Predictions of a model fitted to DFT for known or invented materials (not simulated directly)

compound, symmetry, functional, remark, result
KLi2BO3, Pmmn, ML-r2SCAN, -, bulk modulus 60 GPa
AcLaV8Bi6O32, C222, ML-r2SCAN, -, electronic permittivity 4.86
melt-quenched amorphous Ge44Se37Ga19, -, ML-r²SCAN+rVV10, a learned potential made the glass, formation energy -0.19 eV/atom
Ca3Ga4As4, "I-43m, #217", ML-r2SCAN, -, plasma frequency 1.00 eV
melt-quenched amorphous 49.2HfO2–39.1CaO–11.7La2O3 (mol%), -, ML-r²SCAN+rVV10, a learned potential made the glass, Young's modulus 98 GPa
Sm3CuGeS7, "P63, #173", ML-r2SCAN, 4f levels left out, estimated band gap 2.02 eV
amorphous Sb oxynitride with 5% N, -, an ML model of a learned potential, -, density 4.68 g/cm³
Ca2Ir2ZnGe3, "Cm, #8", ML-r2SCAN, -, estimated band gap 0.00 eV